Machine-learning estimates, not calculations

m-zirconium oxide, N_O-Ba_Zr pair by ML-HSE -> pair binding energy (Ba_Zr²⁻ + N_O¹⁺ ⇌ (Ba_Zr–N_O)¹⁻, positive if bound) 1.52 eV